# Values estimated by a neural network (not simulated directly)

* LaYMg$_2$As$_4$Rh$_4$ (space group P4$_2$/mnm, #136): ML-DFT (r2SCAN) longitudinal sound speed 5.03 km/s
* TiAu6In2 (space group C2/m): ML-DFT (r2SCAN) interband ε2 (1.5 eV) 36.8
* Ba$_6$Ni$_4$Se$_9$O$_{28}$ (space group Pmc2$_1$, #26), T = 300 K: ML-r²SCAN+U median lifetime (heat carriers) 7.2 ps
* SrTm$_{14}$TcO$_{24}$ (space group P$\bar{1}$, #2): ML-r²SCAN shifted to the HSE06 gap Abbe number 40.2
* Mg$_2$Pd$_3$In (space group P$\bar{3}$m1, #164): ML-DFT (r2SCAN) reflectance (650 nm) 78.0 %
* Ga$_2$AlSbTe$_6$ (space group P1, #1): ML-DFT (r2SCAN) r2SCAN gap without the coupling 1.11 eV
* Gd$_2$MnO$_5$(OH) (space group Cmcm, #63): ML-DFT (r2SCAN) Young's modulus 132 GPa
* NaSnCe$_2$(CO$_3$)$_4$F (space group P6$_3$/mmc, #194): ML-r²SCAN+U electron density of states mass 19.4 m_e
* Ga$_4$Si$_3$Ge$_3$Pd$_{13}$ (space group Pm$\bar{3}$m, #221): ML-DFT (r2SCAN) interband ε2 (1.5 eV) 27.1
* CrAs (space group P$\bar{6}$m2, #187): ML-DFT (r2SCAN) colour CIELAB (L*) 73.3
* ZnSiAsP (space group Cc): ML-DFT (r2SCAN) estimated least direct gap 1.41 eV
* Cu$_4$Si$_3$B$_4$H$_{16}$C$_9$I$_4$ (space group C2, #5): ML-r²SCAN+rVV10 electron density of states mass 2.07 m_e